Estimates for ideal, clean interfaces

| crystal | theory | ideal work of separation (W_sep) [J m⁻²] |
|---|---|---|
| P4_2/mmc PtS(112) on a Pnma BaCl2(001) substrate | surrogate r2SCAN+rVV10 | 1 |